Values estimated by a neural network for possibly hypothetical materials.

Calculations on low-cristobalite gallium(III) phosphate with ML-r2SCAN yield a rigidity modulus of 22.1 GPa.
With ML-r2SCAN, we obtain for Mn3Bi [I-43d, No. 220] a rigidity modulus of 25.6 GPa.
Calculations on Na2Au3Ga5 [Cmc2_1, No. 36] with ML-PBEsol yield a rigidity modulus of 22.2 GPa.
Calculations on CaTa4O11 [P-1] with ML-r²SCAN+rVV10 yield a rigidity modulus of 74 GPa.
With ML-r2SCAN, we obtain for In2AgPt2Ga [Fmmm, No. 69] a rigidity modulus of 34.7 GPa.
Calculations on W3Co2C [P4_132, No. 213] with ML-r2SCAN yield a rigidity modulus of 126 GPa.
Calculations on CaSr2AuAl3Ge2 [Amm2] with ML-r2SCAN yield a rigidity modulus of 42.0 GPa.
With ML-r2SCAN, we obtain for RaTe2O6 [Cmcm] a rigidity modulus of 43.6 GPa.